At the ML-HSE06 + SOC level, Ge/Si0.375Ge0.625 on Si0.25Ge0.75(110) (remark: this method failed a lab check) shows an Ev(first layer) - Ev(second layer) of 0.36 eV.

At the ML-HSE06 + SOC level, the InAs0.25P0.75–In0.8125Ga0.1875As heterointerface, (001) orientation, at the in-plane lattice constant of InP (remark: this method failed a lab check) shows an Ev(first layer) - Ev(second layer) of -0.37 eV.

At the ML-HSE06 + SOC level, the Si0.28125Ge0.71875–In0.125Ga0.875As0.8125P0.1875 heterointerface, (110) orientation, at the in-plane lattice constant of AlAs0.75P0.25 (remark: this method failed a lab check) shows an Ev(first layer) - Ev(second layer) of 0.38 eV.

According to ML-HSE06 + SOC, the Al0.3125Ga0.6875As0.5625P0.4375–GaP heterointerface, (110) orientation, at the in-plane lattice constant of GaAs (remark: this method failed a lab check) has an Ev(first layer) - Ev(second layer) of 0.01 eV.

At the ML-HSE06 + SOC level, the Si–Si0.09375Ge0.90625 heterointerface, (001) orientation, at the in-plane lattice constant of Si0.0625Ge0.9375 (remark: this method failed a lab check) shows an Ev(first layer) - Ev(second layer) of -0.47 eV.

At the ML-HSE06 + SOC level, the Ge–In0.1875Al0.8125As0.8125P0.1875 heterointerface, (001) orientation, at the in-plane lattice constant of In0.2Ga0.8As (remark: this method failed a lab check) shows an Ev(first layer) - Ev(second layer) of 1.14 eV.

According to ML-HSE06 + SOC, the AlAs0.4375P0.5625–AlAs0.125P0.4375Sb0.4375 heterointerface, (001) orientation, at the in-plane lattice constant of GaAs (remark: this method failed a lab check) has an Ev(first layer) - Ev(second layer) of -0.81 eV.

According to ML-HSE06 + SOC, the Si0.25Ge0.71875Sn0.03125–Si0.96875Sn0.03125 heterointerface, (001) orientation, at the in-plane lattice constant of Si0.5Ge0.5 (remark: this method failed a lab check) has an Ev(first layer) - Ev(second layer) of 0.56 eV.